At the ML-LDA level, La₄PS₂ (R-3m) shows a shear modulus of 27 GPa.

At the ML-r2SCAN level, CuTi2MnSb (P4/nmm) shows a shear modulus of 49 GPa.